A fitted model's guesses:

Within ML-r2SCAN+rVV10, tetragonal Tb₂O₂Te(101) with a cubic TiIr₃(110) overlayer is found to have an interface dipole of 2.32 eV.
Within ML-r2SCAN+rVV10, P61 In2Se3(10-10) on P63/mmc Li3P(0001) is found to have an interface dipole of 2.02 eV.